Estimates, from a fitted model

# ML-estimated energy gap [electron volts]; ML-estimated formation enthalpy per atom [eV atom⁻¹]; ML-estimated compression modulus [GPa]; ML-estimated thermal conductivity k [W/(cm K)]
La2Ni2S2O3 is 1.2 -2.28 95 0.0285
Al3Cs3Ge7Se20 is 2.3 -0.75 21.9 0.0060
Sr2TiTe4 is 0.38 -1.38 31.3 0.0056
CsEr0.03Ho0.97S2 is 3.7 -2.14 47.2 0.0178
LiHgVO4 is 3.0 -1.89 76 0.0167
Ta0.04Nb1.96SnS6 is 1.0 -0.89 48.7 0.0196
PrMoBrO4 is 2.9 -2.60 59 0.0235
Ga8SiGe2Se16 is 2.4 -0.68 37.9 0.0097
Cs2Sn0.97In0.02I5.98 is 1.3 -1.07 10.4 0.00424
Mn0.79Zn0.21O is 3.3 -1.96 140 0.056
Ta2Cu2SbSe11 is 1.1 -0.46 27.6 0.0133
Ba0.87Sr2.13V2O8 is 3.7 -3.08 76 0.0188
Sr2SmTaO6 is 4.4 -3.45 140 0.0210
orthorhombic Sr2BiAlSe5 [Cmc21] is 1.9 -1.40 42.9 0.0054
RePS is 1.4 -0.55 177 0.218
Cs2Rb4Pt2O5 is 1.6 -1.27 32.3 0.0081
RbGd7Te11 is 1.0 -1.59 39.1 0.0084
Si3(SbO3)4 is 4.7 -2.26 44.3 0.0357
Cs3Sm(AsS4)2 is 2.4 -1.11 17.1 0.0070
EuMnGeSe4 is 2.0 -1.07 38.2 0.0110
Nb0.0009Cd0.9991Se is 1.8 -0.74 53 0.072
Y1.98In0.02O3 is 5.8 -3.94 148 0.103
Li1.94K0.06CaSn is 0.77 -0.55 34.7 0.0178
Sr3Er4O9 is 5.5 -3.62 119 0.0209
CdLi4C3SN3Cl is 4.6 -0.61 23.8 0.0145
K4Ag9(GaS3)4 is 2.3 -0.68 40.0 0.00448
K3AgSi3Se8 is 2.5 -0.89 19.3 0.0059
NaGaGe3Se4S4 is 2.6 -0.62 26.4 0.0087
monoclinic P2Te1.5Se1.5 [C2/m] is 1.4 -0.02 24.6 0.0161
SiTe2Se6 is 1.4 -0.16 19.2 0.0077
Mn0.85Zn0.15O is 3.5 -1.98 144 0.0451
Ba2CoH1.86Se2O1.4N0.6 is 1.8 -1.49 43.4 0.0139